{"compound": "CuFr5O2Te", "space_group": "P4/mmm", "system": "single Fr ↔ O site swap, charge: 0", "method": "ML-r2SCAN+rVV10", "site-exchange energy for two neighboring atoms [eV]": 4.75}
{"compound": "Ge2Rh2Y", "space_group": "I4/mmm", "method": "ML-DFT (PBEsol)", "modulus of elasticity in shear [GPa]": 73}
{"compound": "Ca3Pa2MgP6", "space_group": "C2/m", "system": "at 300 K", "method": "ML-r2SCAN+rVV10", "monoisotopic lattice thermal conductivity [W/mK]": 5.3}
{"compound": "Mg2NiP6TiV(100)", "space_group": "P4/mmm", "method": "ML-DFT (r2SCAN)", "vacuum work function [eV]": 4.58}
{"compound": "AuCo on amorphous HfSiO4", "method": "ML-DFT (r2SCAN)", "remark": "a learned potential made the glass", "unrelaxed work of adhesion [J m-2]": 0.33}
{"compound": "CdS9Y2Zn4", "space_group": "P21", "method": "ML-DFT (r2SCAN)", "mean linear CTE at room temperature [10⁻⁶/K]": 9.1}
{"compound": "Si–Al–O–N glass (22.4 at.% Si, 19.1 at.% Al, 28.7 at.% O and 29.8 at.% N)", "method": "ML-r2SCAN+rVV10", "remark": "a learned potential made the glass", "energy of formation ΔEf [eV atom⁻¹]": -2.04}
{"compound": "AsSbS glass (atomic ratio As:Sb:S = 58:12:30)", "method": "ML-r2SCAN+D3", "remark": "a learned potential made the glass", "per-atom formation energy [eV atom⁻¹]": 0.03}